These calculated values have been blurred a little, so none is exact.

For a system consisting of Hf migration by the interstitial mechanism in BeO (P63mc, wurtzite, charge +2), the approximate HSE06 migration barrier in the (0 0 1) plane is 2.3 eV.
Within approximate r2SCAN, the metastable (0/−1) level relative to the valence band maximum for Mg on Zr's site next to Nb on Zr's site in monoclinic ZrO2 (P21/c) comes to about 0.64 eV.
Entry for vacancy-assisted diffusion of substitutional In on Sn sites in rutile SnO$_{2}$ (-5 charge state) (remark: r2SCAN's barrier changed by -0.46 eV from the smaller supercell to the larger, so it may not be converged in the cell's size; The guest and the vacancy have formal charges of one sign, so they may repel, and be kept together only by the definition): approximate r2SCAN peak energy of the highest guest-atom jump = 2.47 eV.
In approximate r2SCAN+rVV10 with HSE06 band edges, the valence band offset of Sr$_{2}$Ta$_{2}$O$_{7}$ with respect to OsP$_{2}$ associated with OsP$_{2}$(101) covered by Sr$_{2}$Ta$_{2}$O$_{7}$(010) is -3.06 eV.
The E$_{bind}$ for $\mathrm{Ti_{Al}}^{0}$ + $\mathrm{Zr_{Al}}^{+1}$ → ($\mathrm{Ti_{Al}}$–$\mathrm{Zr_{Al}}$)$^{+1}$ (positive = bound) for a pair made of Zr substituting for Al and Ti substituting for Al in 2H-AlN, according to approximate HSE06, is 0.3 eV.
Note on a pair made of the H interstitial and a Ga monovacancy in hexagonal GaN: (0/−1) level relative to the valence band maximum with approximate r2SCAN is 1.2 eV.
Modelling Cr hopping between interstitial positions in hexagonal La$_{2}$O$_{3}$ (+3 charge state, unpaired electrons: 3) (remark: The lowest form's or the saddle's largest moves, in the smaller cell and then in HSE06, add up to over 0.8 Å, so HSE06's value is less sure) with approximate r2SCAN, one finds that the upper bound on the 3D migration barrier is 2.8 eV.
Modelling a pair made of an In monovacancy and Se substituting for P in zinc-blende InP (F$\bar{4}$3m) (remark: Se_P–v_In can rearrange into a lower defect) with approximate r2SCAN, one finds that the lowest obtained energy ΔE$_{min}$ at 4.9 Å defect spacing and charge -2, measured from the closest-pair configuration is about 0.5 eV.
Modelling Sn in place of Ge or Si at the interface of Si0.5Ge0.5 on Ge(001) (1.55×10¹⁴ per cm²) (remark: the alloy is an ordered stand-in) with approximate r2SCAN, one finds that the energy to move the dopant from the germanium interior to the Si$_{0.5}$Ge$_{0.5}$ interior is about 0.0 eV.
